# Estimates from a network trained on simulations for materials that may not exist (not first-principles results)

Within ML-r2SCAN+rVV10, a (001)-oriented surface of Sr₂InS₄ (P1̄, #2) (from the bulk band edges) is found to have a valence band maximum below the vacuum level of 4.65 eV.